A machine-learned model estimated all of the following values to approximate the stated functional; they are not calculations or measurements. Some random noise has been added.

At the ML-HSE06 level, the pair dissociation energy (energy needed to split the neutral pair into isolated neutral defects) for Co on the Ge sublattice immediately neighbouring substitutional Pd on the Si site in SiGe (F-43m) is 0.8 eV.
Here the neutral complex binding energy for the C_O substitutional defect and the C_O substitutional defect in adjacent positions in the monoclinic HfO2 lattice is given by ML-HSE06 as 4.4 eV.
Next is the Mn_i defect directly beside substitutional In on the Ge site in Ge (remark: all defects neutral), where ML-HSE06 puts the binding energy at about 1.4 eV.
As for cuprite Cu2O with Br at a site normally held by O sitting right next to Re at a site normally held by Cu, the complex binding energy (sum of the two neutral formation energies minus that of the neutral pair) with ML-HSE06 comes out at 1.1 eV.
For germanium containing vanadium at an interstitial site attached to a monovacancy with one Ga substituted in its first shell (remark: all defects neutral), ML-HSE06 gives the incremental interstitial binding energy as about 3.1 eV.
Our ML-r2SCAN estimate of the interfacial dopant segregation energy for substitutional P on the Si site at the interface that Si(111) forms with WC (remark: an idealized interface) is -1.4 eV.
The ML-r2SCAN interface segregation energy (referenced to the dopant inside the semiconductor, negative if the best interface site attracts it) for one B atom in place of a host Si atom at the boundary between Si(110) and a film of VNi3 (relaxed from COD 1537762) (remark: an idealized interface) is -0.6 eV.
Note that the ML-r2SCAN best-site segregation energy for one Ag atom in an interstitial position in the interfacial region of TaPd3/Ge(001) (remark: an idealized interface) is -1.6 eV.
For H at an interstitial site located at the Ge(111)/La (fcc) boundary (remark: an idealized interface), the bulk-to-interface segregation energy expected from ML-r2SCAN is about -1.8 eV.
When the Co(0001)/ZrO2(001) (baddeleyite structure) stack with a sheet density of 5.0e14 S atoms per cm² between the layers (remark: this method failed a lab check: a work of adhesion's change between two substrates) is treated with ML-r2SCAN+rVV10, the relaxed separation work (lower of the values for leaving the impurity on the film or on the substrate) is 0.5 J/m2.
Within the ML-HSE06 approximation, the complex binding energy (sum of the two neutral formation energies minus that of the neutral pair) for one Hf atom in an interstitial position adjacent to Sc occupying one In site in bixbyite In2O3 takes the value -0.3 eV.
The ML-HSE06 data give the defect-defect binding energy for Cu on the N sublattice paired with H at a site normally held by O at nearest-neighbour distance in orthorhombic Si2N2O (remark: all defects neutral) as 0.37 eV.
Property: relaxed work of separation; system: TiAl(101) on Al-ended Ti2AlN(0001) (211 MAX structure) with N at 10.3 atoms per nm² between them (remark: this method has passed no lab check, and failed one on pairs that react); ML-r2SCAN+rVV10 value: 1.9 J/m2.
ML-r2SCAN+rVV10 predicts the work of separation (relaxed, with the impurity staying on whichever surface gives the lower energy) for the Mg(0001)/YF3(010) (β-YF3 structure) junction incorporating Cl at a coverage of 0.83 ML (remark: this method failed a lab check: a work of adhesion's change between two substrates) to be 0.4 J/m2.
Question: For litharge-type SnO with one P atom in place of a host O atom sitting right next to an extra Al atom between lattice sites, what is the pair binding energy (energy of the isolated neutral defects minus that of the neutral pair) in ML-HSE06? Answer: 0.97 eV.
In this work, the dopant segregation energy (positive if the dopant prefers the semiconductor interior to every interface site) for Te on a host lattice site where Y3Au2 meets Si(001) (remark: an idealized interface) at the ML-r2SCAN level is -3.08 eV.
Density functional theory with ML-r2SCAN puts the interface segregation energy (referenced to the dopant inside the semiconductor, negative if the best interface site attracts it) for substitutional Mg at the interface of SiGe(110) with an overlayer of Zr2Si (relaxed from COD 2310931) (remark: an idealized interface) at about -2.2 eV.
The table lists the ML-HSE06 neutral complex binding energy for Nb at a site normally held by Sn and Si at a site normally held by O on neighbouring sites in litharge-type SnO as 0.97 eV.
